Source of all values: a machine-learned model estimating the named method's output, not calculations or measurements. Some random noise has been added.

Turning to the Pd interstitial added to a vacancy whose nearest neighbours include two Te in germanium, the ML-HSE06 sequential binding energy (energy with which the preformed neutral cluster holds one further neutral interstitial) amounts to about 2.30 eV.
At the ML-r2SCAN level, the interfacial work of separation for the Cu3Au(111)/Al-ended 211 MAX-type Ti2AlN(0001) boundary decorated with a sheet density of 1.0e15 P atoms per cm² (remark: not checked against measurements) is 1.27 J/m2.
Modelling an interface between NiGe (MnP type) and Si(111) containing interstitial Al (remark: an idealized interface) with ML-r2SCAN, one finds that the segregation energy (best interface site versus semiconductor bulk, negative values favour pile-up) is about -2.38 eV.
Method: ML-HSE06; property: pair dissociation energy (energy needed to split the neutral pair into isolated neutral defects); structure: the Se-on-C substitution as a nearest neighbour of a single vacancy in C (Fd-3m); value: 10.1 eV.
The interstitial trapping energy (energy before capture minus energy after, neutral charge states throughout) that ML-HSE06 assigns to the Co_i defect attached to a vacancy with three Sb on neighbouring lattice sites in germanium is 2.1 eV.
When YOF(0001) (rhombohedral oxyfluoride structure) covered first with 11.1 atoms of Al per square nanometre and then with Cr(110) (remark: not checked against measurements) is treated with ML-r2SCAN, the relaxed separation work is about 0.8 J/m².
In the ML-r2SCAN+rVV10 description of MnP-type NiSi(111) covered first with 7.9 N atoms per square nanometre and then with NiAl(110) (remark: this method has passed no lab check, and failed one on pairs that react), the impurity-modified work of separation is about 2.4 J/m2.
ML-HSE06 predicts the pair dissociation energy (energy needed to split the neutral pair into isolated neutral defects) for In substituting for W as a nearest neighbour of substitutional S on the Se site in monolayer WSe2 to be 0.73 eV.
What does ML-r2SCAN+rVV10 give for the relaxed work of adhesion of the Au(001)/ZnF2(110) (rutile structure) interface after the addition of 4.8 B atoms per square nanometre (remark: this method failed a lab check: a work of adhesion's change between two substrates)? 0.5 J/m².
The table lists the ML-HSE06 incremental binding energy (separate cluster and interstitial minus the combined complex, all neutral) for the Na_i defect added to the Be4V complex in germanium as 2.23 eV.
We consider a complex of one vacancy and three Sb on adjoining lattice sites in Ge (Fd-3m) with an extra Mn atom between lattice sites attached, for which the ML-HSE06 attachment energy (one extra neutral interstitial joining a neutral cluster, positive if bound) is about 2.92 eV.
The ML-r2SCAN+rVV10 functional places the work of separation after relaxation for Pd(001) on tungsten carbide-type MoC(10-10) with 13.6 Cl atoms per square nanometre trapped beneath the film (remark: this method has passed no lab check, and failed one on pairs that react) at 2.1 J/m2.
With ML-r2SCAN+rVV10, the work of separation (relaxed separated slabs minus the joined interface, per unit area, with the impurity on its preferred side) for the Ag(001)/WSi2(001) (molybdenum disilicide structure) boundary decorated with 6.5e14 atoms/cm² of Cl (remark: this method has passed no lab check, and failed one on pairs that react) is 0.8 J/m².
